Task: estimate the ML-r2SCAN result for amorphous Hf0.66Zn0.34O1.66 (remark: a learned potential made the glass).
Answer: static relative permittivity εr 18.1

Q: What does ML-r²SCAN+rVV10 with HSE06 band edges give for 1L-PtSe2 on a Ru(0001) electrode (remark: this method failed a lab check)?
A: The n-type Schottky barrier is 1.13 eV.